an ML model of the bands' velocities (r²SCAN, with PBEsol's spin-orbit correction) predicts that LaAu₃In₄ in P4/mmm has a r2SCAN plasma frequency of 5.2 eV.
ML-r2SCAN predicts that ScZr₃Co₂ in Fd3̄m has a bare plasma frequency ωpl of 2.0 eV.